Estimates, from a fitted model

# ML-estimated stiffness coefficient C44 [GPa]; ML-estimated formation enthalpy [eV/atom]; ML-estimated shear modulus μ [GPa]
Ag-Pt compound Ag0.96Pt0.04 | 45.0 0.00 33.0
Ti-V compound Ti0.73V0.27 | 40.2 0.00 32.2
rubidium technetium fluoride (Rb5Tc2F13) | 12.8 -2.82 13.9
Nb-V compound Nb0.76V0.24 | 28.2 -0.03 38.7
SiRh3 | 95 -0.55 93
Fe0.8Mn0.2 (Fm-3m) | 137 0.01 81
InAsS4 | 19.4 -0.35 11.8
lanthanum nickel palladium sulfide (La2NiPdS6) | 36.2 -1.44 31.4